Si0.1875Ge0.8125/Si0.71875Ge0.28125 heterojunction, pseudomorphic on GaAs(110) by ML-HSE06 + spin-orbit coupling (remark: this method failed a lab check) -> CBO (Si0.71875Ge0.28125 relative to Si0.1875Ge0.8125) -0.3 eV
LaYPd2Ga2 in P-6m2 by ML-r²SCAN -> elastic shear modulus 21 GPa
TbZr2Rh3 in P4/mmm, (001)-oriented surface by an ML model of the study of adsorption in HSE06+D4 (starting from r2SCAN's structures) -> ΔE_H* (HSE06+D4) -0.8 eV
CuHgSeBr in Pmma by ML-r2SCAN+rVV10 -> CBM effective mass 0.3 m_e
tantalum carbide (100) contact to ML zirconium nitride chloride by ML-r2SCAN+rVV10 -> unrelaxed interfacial cleavage energy 0.7 J/m²
melt-quenched amorphous (Sc2O3)0.338(SiO2)0.496(B2O3)0.165 by ML-r2SCAN with HSE06's shift (remark: a learned potential made the glass; this method failed a lab check) -> predicted optical band gap Eg from the Tauc plot 5.9 eV
film of Cr3Bi on a-SiO2 by ML-r²SCAN (remark: a learned potential made the glass; this method failed a lab check) -> effective metal work function 4.2 eV
HfTiCo2As2 in Pm by ML-r²SCAN -> CBM effective mass 2.0 m_e
CaMn(PO4)2 in P-3 by ML-r2SCAN+U -> CBM effective mass 16 m_e
amorphous Ta43Si31Al26 oxynitride with 6% N by ML-r2SCAN+rVV10 (remark: a learned potential made the glass) -> modulus of elasticity in tension 90 GPa
amorphous Si55W33Nb12 oxide by ML-r²SCAN (remark: a learned potential made the glass) -> static relative permittivity 6.6
Al3In5Ga2As10 in Pca2_1 by ML-HSE06 -> predicted band gap 1.2 eV
CoNi2Zn4 in I4/mmm by ML-r²SCAN -> Drude plasma energy ħΩ_p 4.0 eV
β-Al0.75Ga1.25O3/β-Al1.5Ga0.5O3 heterojunction, pseudomorphic on β-AlGaO3(−201) by an ML model of a dielectric-dependent hybrid + spin-orbit coupling (remark: this method failed a lab check) -> VBO (β-Al0.75Ga1.25O3 relative to β-Al1.5Ga0.5O3) 0.3 eV
monoclinic HfF4 by ML-r²SCAN -> effective mass of holes 5 m_e
amorphous Sr44Si40Ta16 oxide by ML-r²SCAN (remark: a learned potential made the glass) -> form. energy -3.1 eV/atom
TlBi2NiO6 in R3 by ML-r2SCAN+U -> CBM effective mass 2.5 m_e
film of crystalline Ta3YN4 on a-ZrO2 by ML-r²SCAN (remark: a learned potential made the glass) -> work of separation with slabs frozen at the interface geometry 2.0 J/m²
Ca2MgHfSe5 in Cmc2_1, (100)-oriented surface, from the bulk band edges by ML-r2SCAN+rVV10 -> E_vac − E_VBM 5.5 eV
HfTa2O7 in Pna2_1 by ML-DD-r2SCANH with spin-orbit coupling -> predicted band gap 5.3 eV
NaInO2 in P6_3/mmc, (10-10)-oriented surface by ML-r²SCAN -> E_vac − E_VBM 5.0 eV
Ca6ZrO8 in Fm-3m, T = 300 K by ML-r²SCAN -> isotope-pure lattice thermal conductivity (LTC) 8 W/(m K)
K2CoV2O7 in P-42_1m by ML-r2SCAN+U, with HSE06's ε∞ -> static dielectric constant κ 7
Ti2V3Si in P-3m1, (10-14) surface by ML-r²SCAN -> vacuum work function 3.9 eV